Machine-learning estimates for materials that may not exist.

ML-r²SCAN+rVV10 run on amorphous Ga90Ta10 oxide (remark: a learned potential made the glass) finished: density = 5.63 g/cm³
ML-r²SCAN+rVV10 run on amorphous Pb52Nb48 oxide (remark: a learned potential made the glass) finished: density = 6.50 g/cm³
ML-r²SCAN+rVV10 run on amorphous niobium bismuth yttrium hafnium oxide (Nb0.72Bi0.13Y0.09Hf0.06O2.25) (remark: a learned potential made the glass) finished: density = 5.25 g/cm³
ML-r²SCAN+rVV10 run on amorphous La-doped Al2O3 (8 cation % La) (remark: a learned potential made the glass) finished: density = 3.52 g/cm³
ML-r²SCAN run on amorphous Fe-B-P (9 at.% B and 3 at.% P, balance Fe) (remark: a learned potential made the glass) finished: density = 7.42 g/cm³
ML-r²SCAN+rVV10 run on amorphous lanthanum silicon gallium titanium oxide (La0.57Si0.24Ga0.11Ti0.08O1.66) (remark: a learned potential made the glass) finished: density = 5.26 g/cm³
ML-r²SCAN+rVV10 run on amorphous HfMgLaON (24.8 at.% Hf, 12.2 at.% Mg, 2.4 at.% La, 51.6 at.% O and 9.1 at.% N) (remark: a learned potential made the glass) finished: density = 7.90 g/cm³
ML-r²SCAN+rVV10 run on amorphous zirconium bismuth oxide (Zr0.57Bi0.43O1.785) (remark: a learned potential made the glass) finished: density = 6.90 g/cm³
ML-r²SCAN run on amorphous Ni-Nb-Zr (17 at.% Nb and 12 at.% Zr, balance Ni) (remark: a learned potential made the glass) finished: density = 8.69 g/cm³
ML-r²SCAN+rVV10 run on amorphous As63Se37 (remark: a learned potential made the glass) finished: density = 4.53 g/cm³
ML-r²SCAN+rVV10 run on amorphous Te-Ge-Si (13 at.% Ge and 10 at.% Si, balance Te) (remark: a learned potential made the glass) finished: density = 5.17 g/cm³
ML-r²SCAN+rVV10 run on amorphous scandium silicon lanthanum oxide (Sc0.6Si0.25La0.15O1.625) (remark: a learned potential made the glass) finished: density = 3.99 g/cm³